Estimates from a network trained on simulations for known or invented materials (not simulated directly).

* trigonal Ac$_{3}$Ga$_{3}$Al$_{2}$SnO$_{14}$(0001) surface (space group P321): ML-r2SCAN E$_{surf}$ 1.41 J/m2
* orthorhombic Y$_{6}$CoS$_{4}$(111) surface (space group Cmcm): ML-r2SCAN+rVV10 E$_{surf}$ 1.18 J/m2
* MoMnCo6 (space group Pmm2), (010) surface: ML-r2SCAN E$_{surf}$ 2.45 J/m2
* monoclinic H$_{3}$C$_{2}$NOF$_{2}$(11$\bar{3}$) surface (space group P2$_{1}$/c): ML-r2SCAN+rVV10 E$_{surf}$ 0.18 J/m2